orthorhombic CsTmCdSe3 (space group Cmcm) was studied in ML-r²SCAN+rVV10, where its Tr(κL)/3 of the isotopically pure material at 300 K (BTE, r2SCAN functional) equals 1.37 W/mK.
Within ML-r²SCAN, orthorhombic Sn3O4 (space group Pbam) (absolute temperature 300 K) is found to have a lattice thermal conductivity κl in the absence of isotopic disorder of 6.1 W/mK.